Compound & Space group & Functional & Remark & Result \\
\hline
Pt(001) on K-ended KMgF3(001) (cubic perovskite structure) & - & ML-r2SCAN+rVV10 & this method failed a lab check & work of separation 0.4 J/m² \\
Co (0001) deposited on LaInO₃ (100) (orthorhombic perovskite structure) & - & ML-r2SCAN+rVV10 with HSE06 band edges & - & electron barrier 1.4 eV \\
Ag₂O₆SnTe & R3, no. 146 & ML-r2SCAN+U & without LO-TO splitting & highest zone-center phonon frequency 664 cm-1 \\
Fm-3m Cs2TeBr6(111) on Fm-3m SrO(100) & - & ML-r2SCAN+rVV10 & this method failed a lab check & work of separation 0.3 J/m² \\